Surrogate-model predictions

When rutile RuO2(110) grown on half-Heusler TmNiSb(100) is calculated with ML-estimated r²SCAN+rVV10 (remark: this method failed a lab check: work of separation), the work of separation is 2.83 J/m².
We ran ML-estimated r²SCAN+rVV10 on bcc Mo(110) grown on η′-Cu6Sn5(110) and found that its work of separation is 3.32 J/m².
When tetragonal TiAl(101) grown on rock-salt GdSb(100) is calculated with ML-estimated r²SCAN+rVV10, the work of separation is 2.06 J/m².
We ran ML-estimated r²SCAN+rVV10 on hcp Er(0001) grown on monoclinic Pt3Si(11-1) and found that its work of separation is 4.47 J/m².
When cubic LaPt2(100) grown on fluorite-type PtIn2(111) is calculated with ML-estimated r²SCAN+rVV10, the work of separation is 2.02 J/m².
We ran ML-estimated r²SCAN+rVV10 on hexagonal NbN(10-11) grown on orthorhombic ScGe(001) and found that its work of separation is 2.55 J/m².
We ran ML-estimated r²SCAN+rVV10 on rhombohedral NaTmS2(10-14) grown on tetragonal Si3Ge(110) [diamond structure (100)] and found that its work of separation is 1.12 J/m².
When cubic Co2MnSi(111) grown on orthorhombic OsP2(010) is calculated with ML-estimated r²SCAN+rVV10 (remark: this method failed a lab check: work of separation), the work of separation is 3.43 J/m².
When orthorhombic Ag3Sn(100) grown on cubic YZn(110) is calculated with ML-estimated r²SCAN+rVV10, the work of separation is 2.11 J/m².
We ran ML-estimated r²SCAN+rVV10 on MAX-phase Zr2InN(0001) grown on tetragonal LaOBr(001) (remark: this method failed a lab check: work of separation) and found that its work of separation is 0.56 J/m².
We ran ML-estimated r²SCAN+rVV10 on cubic HoTl(100) grown on monoclinic Ga2O3(100) (remark: this method failed a lab check: work of separation) and found that its work of separation is 2.12 J/m².
We ran ML-estimated r²SCAN+rVV10 on orthorhombic NiGe(001) grown on fcc Pd(110) and found that its work of separation is 4.01 J/m².
When the interface between La(111) and IrO2(110) (rutile structure) is calculated with ML-estimated r²SCAN+rVV10 (remark: this method has passed no lab check, and failed one on pairs that react), the work of separation is 5.07 J/m².
When orthorhombic CaTi2O4(021) grown on tetragonal HfH2(112) is calculated with ML-estimated r²SCAN+rVV10, the work of separation is 2.71 J/m².
When antifluorite Li2O(111) grown on trigonal MgI2(0001) is calculated with ML-estimated r²SCAN+rVV10, the work of separation is 0.2 J/m².
We ran ML-estimated r²SCAN+rVV10 on rhombohedral MgPSe3(0001) grown on SiC(111)B (F-43m) and found that its work of separation is 0.66 J/m².
When Pm-3m HfRu(110) on Fm-3m BaO(100) is calculated with ML-estimated r²SCAN+rVV10 (remark: this method failed a lab check: work of separation), the work of separation is 1.12 J/m².
When L12 NbRh3(100) grown on tetragonal Hf3Te2(001) is calculated with ML-estimated r²SCAN+rVV10, the work of separation is 1.93 J/m².
When cubic Y2O3(110) grown on chalcopyrite CuBS2(101) is calculated with ML-estimated r²SCAN+rVV10, the work of separation is 1.23 J/m².
When D0a TaNi3(010) grown on orthorhombic CuTe(001) is calculated with ML-estimated r²SCAN+rVV10, the work of separation is 2.06 J/m².
We ran ML-estimated r²SCAN+rVV10 on Fm-3m Ir(100) on P21 Te2O5(001) (remark: this method failed a lab check: work of separation) and found that its work of separation is 1.88 J/m².
We ran ML-estimated r²SCAN+rVV10 on rutile RuO2(110) grown on cubic Ir3Ge7(100) and found that its work of separation is 2.2 J/m².
When tetragonal Ba2PbO4(110) grown on hexagonal NaO(10-10) is calculated with ML-estimated r²SCAN+rVV10, the work of separation is 1.22 J/m².
We ran ML-estimated r²SCAN+rVV10 on Ta(110) on Ti-ended Ti3SiC2(0001) (312 MAX structure) (remark: this method has passed no lab check, and failed one on pairs that react) and found that its work of separation is 4.7 J/m².
When trigonal Ag2F(01-11) grown on cubic ZrRu(100) is calculated with ML-estimated r²SCAN+rVV10, the work of separation is 3.67 J/m².
When Fm-3m Co(110) on P213 CoSi(100) is calculated with ML-estimated r²SCAN+rVV10, the work of separation is 3.54 J/m².
We ran ML-estimated r²SCAN+rVV10 on InSe(0001) (P-6m2) grown on tetragonal PbClF(001) and found that its work of separation is 0.18 J/m².
We ran ML-estimated r²SCAN+rVV10 on cubic Sc3InN(100) grown on B2 TiTc(110) and found that its work of separation is 3.42 J/m².
When cubic TiRu(111) grown on cubic GaP(111)B is calculated with ML-estimated r²SCAN+rVV10 (remark: this method failed a lab check: work of separation), the work of separation is 3.87 J/m².
When orthorhombic HfSi2(010) grown on tetragonal YSi2(001) is calculated with ML-estimated r²SCAN+rVV10, the work of separation is 3.01 J/m².
When fcc Al(110) grown on TiSi2(001) (Fddd) is calculated with ML-estimated r²SCAN+rVV10, the work of separation is 2.32 J/m².
When L12 NbIr3(111) grown on tetragonal La2Pd2O5(110) is calculated with ML-estimated r²SCAN+rVV10 (remark: this method failed a lab check: work of separation), the work of separation is 2.07 J/m².